# A fitted model's guesses

- NiGa2ON2 in Cmc21, temperature: 300: ML-DFT-r2SCAN directionally averaged lattice thermal conductivity κl at 300 K for a monoisotopic composition (Peierls–Boltzmann equation, r2SCAN) 39 W m-1 K-1
- SrCd2PSb in P3m1, at 300 K: ML-r2SCAN+rVV10 kL (no isotope scattering) 2.54 W m-1 K-1
- InSn3 in Pm-3m, (321) surface: ML-DFT-r2SCAN WF 4.07 eV
- orthorhombic IrCuMnSe3 in Cmcm: ML-DFT-r2SCAN (remark: without LO-TO splitting) highest phonon wavenumber at q = 0 (without LO–TO splitting) 253 1/cm
- hexagonal KInSi6H3S17 in P6_3: ML-r2SCAN+rVV10 ΔEf -0.65 eV/atom
- amorphous 67La2O3-33Ta2O5 (mol%): ML-r2SCAN+rVV10 (remark: a learned potential made the glass) energy of formation from the elements -3.57 eV/atom
- monoclinic Mg2CeTiN4 (011) in Pc: ML-DFT-r2SCAN surface energy γ 1.47 J/m^2
- FeIr–a-Al2O3 interface: ML-DFT-r2SCAN (remark: a learned potential made the glass) rigid work of separation 1.69 J/m^2
- orthorhombic ZrRuF8 in Cccm: ML-r2SCAN+rVV10 conduction-band effective mass 15.0 m_0
- tetragonal Sr2CaZn in P4/mmm: ML-DFT-r2SCAN plasma frequency ωp 3.75 eV
- junction between CdSe and Al0.9375In0.0625Sb, strained to GaSb (110): ML-HSE06 + SOC (remark: this method failed a lab check) band offset CBM(In0.0625Al0.9375Sb) − CBM(CdSe) 1.26 eV
- junction between BaTiO3 and LaSc0.5Al0.5O3, strained to CaZr0.5Ge0.5O3 (001): an ML model of a dielectric-dependent hybrid + SOC (remark: this method failed a lab check) band offset VBM(BaTiO3) − VBM(LaAl0.5Sc0.5O3) 0.31 eV